Estimates for ideal, clean interfaces

{"compound": "P21/c NdPO4(001) on P-3m1 HfS2(0001)", "method": "estimated r2SCAN+rVV10", "work of separation W_sep [J/m^2]": 0.31}
{"compound": "NbC (100) [Fm3̄m] with a Ti₂GaC (0001) [P6₃/mmc] overlayer", "method": "estimated r2SCAN+rVV10", "work of separation W_sep [J/m^2]": 4.03}
{"compound": "CaCl₂ (110) [Pnnm] with a BeSiN₂ (100) [Pna2₁] overlayer", "method": "estimated r2SCAN+rVV10", "work of separation W_sep [J/m^2]": 1.17}
{"compound": "CuNbO₃ (021) [C2/m] with a Mg (101̄0) [P6₃/mmc] overlayer", "method": "estimated r2SCAN+rVV10", "remark": "this method failed a lab check: work of separation", "work of separation W_sep [J/m^2]": 1.74}
{"compound": "InAs (110) [F4̄3m] with a CoSi (100) [P2₁3] overlayer", "method": "estimated r2SCAN+rVV10", "remark": "this method failed a lab check: work of separation", "work of separation W_sep [J/m^2]": 1.3}
{"compound": "VTc (110) [Pm3̄m] with an In (001) [I4/mmm] overlayer", "method": "estimated r2SCAN+rVV10", "work of separation W_sep [J/m^2]": 2.91}
{"compound": "Sb₂Te₃ (0001) [R3̄m] with an AgYTe₂ (101) [P4̄2₁m] overlayer", "method": "estimated r2SCAN+rVV10", "work of separation W_sep [J/m^2]": 0.29}
{"compound": "SrAgP (0001) [P6₃/mmc] with a TaS₂ (0001) [P6₃/mmc] overlayer", "method": "estimated r2SCAN+rVV10", "remark": "this method failed a lab check: work of separation", "work of separation W_sep [J/m^2]": 1.33}
{"compound": "SmRh (100) [Pm3̄m] with a MoGe₂ (100) [Pnma] overlayer", "method": "estimated r2SCAN+rVV10", "work of separation W_sep [J/m^2]": 3.79}
{"compound": "Ti(0001) on PtCoO2(11−20) (delafossite structure)", "method": "estimated r2SCAN+rVV10", "remark": "this method has passed no lab check, and failed one on pairs that react", "work of separation W_sep [J/m^2]": 5.2}
{"compound": "Zr (101̄0) [P6₃/mmc] with a PrHg (111) [Pm3̄m] overlayer", "method": "estimated r2SCAN+rVV10", "work of separation W_sep [J/m^2]": 2.43}
{"compound": "P-3m1 Pr2O2S(0001) on Fm-3m HfO2(110)", "method": "estimated r2SCAN+rVV10", "work of separation W_sep [J/m^2]": 1.87}
{"compound": "MoS₂ (0001) [P6₃/mmc] with a Pt₂Si (101) [I4/mmm] overlayer", "method": "estimated r2SCAN+rVV10", "remark": "this method failed a lab check: work of separation", "work of separation W_sep [J/m^2]": 0.73}
{"compound": "AlInP₂ (100) [P4̄m2] [zincblende (110)] with a K₂Te (110) [Fm3̄m] overlayer", "method": "estimated r2SCAN+rVV10", "work of separation W_sep [J/m^2]": 0.62}
{"compound": "HoMg (100) [Pm3̄m] with an Ir₃Si₄ (100) [Pnma] overlayer", "method": "estimated r2SCAN+rVV10", "work of separation W_sep [J/m^2]": 3.82}
{"compound": "P63/mmc TaS2(0001) on Fd-3m C(111)", "method": "estimated r2SCAN+rVV10", "remark": "this method failed a lab check: work of separation", "work of separation W_sep [J/m^2]": 1.38}
{"compound": "SiO₂ (101̄0) [P3₂21] with an YPt₂ (111) [Fd3̄m] overlayer", "method": "estimated r2SCAN+rVV10", "remark": "this method failed a lab check: work of separation", "work of separation W_sep [J/m^2]": 3.92}
{"compound": "SnSe (010) [Cmcm] with a Pd₂Si (101̄0) [P6̄2m] overlayer", "method": "estimated r2SCAN+rVV10", "remark": "this method failed a lab check: work of separation", "work of separation W_sep [J/m^2]": 1.2}
{"compound": "Ir₂P (111) [Fm3̄m] with a Na (110) [Im3̄m] overlayer", "method": "estimated r2SCAN+rVV10", "work of separation W_sep [J/m^2]": 1.83}
{"compound": "C2/m Sr2Ru3O10(100) on Pm-3m ThTe(110)", "method": "estimated r2SCAN+rVV10", "work of separation W_sep [J/m^2]": 4.53}
{"compound": "SrIn₂P₂ (0001) [P6₃/mmc] with a GaAs (111)A [F4̄3m] overlayer", "method": "estimated r2SCAN+rVV10", "work of separation W_sep [J/m^2]": 1.54}
{"compound": "P-6m2 MoC(10-10) on I-42d AgGaTe2(103)", "method": "estimated r2SCAN+rVV10", "remark": "this method failed a lab check: work of separation", "work of separation W_sep [J/m^2]": 1.36}
{"compound": "Ti₅Si₃ (101̄1) [P6₃/mcm] with a TiRe (110) [Pm3̄m] overlayer", "method": "estimated r2SCAN+rVV10", "work of separation W_sep [J/m^2]": 4.42}
{"compound": "GeTe (100) [Fm3̄m] with a HgPo (110) [Fm3̄m] overlayer", "method": "estimated r2SCAN+rVV10", "remark": "this method failed a lab check: work of separation", "work of separation W_sep [J/m^2]": 0.77}
{"compound": "CaCl₂ (010) [Pnnm] with an Ir₃Ge₇ (110) [Im3̄m] overlayer", "method": "estimated r2SCAN+rVV10", "remark": "this method failed a lab check: work of separation", "work of separation W_sep [J/m^2]": 0.75}
{"compound": "Cu (100) [Fm3̄m] with a Ti (0001) [P6₃/mmc] overlayer", "method": "estimated r2SCAN+rVV10", "work of separation W_sep [J/m^2]": 4.27}
{"compound": "ZrCoBi (100) [F4̄3m] with a NaCl (100) [Fm3̄m] overlayer", "method": "estimated r2SCAN+rVV10", "work of separation W_sep [J/m^2]": 0.53}
{"compound": "Ta₂Ni (211) [I4/mcm] with an YSb (100) [Fm3̄m] overlayer", "method": "estimated r2SCAN+rVV10", "work of separation W_sep [J/m^2]": 2.55}
{"compound": "Ni₃N (0001) [P6₃22] with a Co₂MnAl (100) [Fm3̄m] overlayer", "method": "estimated r2SCAN+rVV10", "work of separation W_sep [J/m^2]": 4.62}
{"compound": "YSi₂ (001) [I4₁/amd] with an Y₃Ge₅ (011) [Fdd2] overlayer", "method": "estimated r2SCAN+rVV10", "work of separation W_sep [J/m^2]": 1.97}
{"compound": "CuCrO₂ (011̄2) [R3̄m] with an AgGaS₂ (101) [I4̄2d] overlayer", "method": "estimated r2SCAN+rVV10", "work of separation W_sep [J/m^2]": 1.15}
{"compound": "CuAu(101) on CaF2(110) (fluorite structure)", "method": "estimated r2SCAN+rVV10", "remark": "this method failed a lab check: a work of adhesion's change between two substrates", "work of separation W_sep [J/m^2]": 0.52}